Machine-learning estimates, not calculations

Q: What does ML-HSE06 give for the (Cu_{i}–Ta_{Hf}) defect complex in m-hafnium(IV) oxide?
A: The pair binding energy (positive if bound) for (Ta_{Hf}–Cu_{i})³⁺ from Ta_{Hf}¹⁺ + Cu_{i}²⁺ is -0.36 eV.

Q: What does ML-estimated HSE06 give for Ta on C's site next to interstitial Cu in 4H-SiC (P63mc)?
A: The pair binding energy (positive if bound) for (Ta_{C}–Cu_{i})¹⁻ from Ta_{C}⁰ + Cu_{i}¹⁻ is 1.12 eV.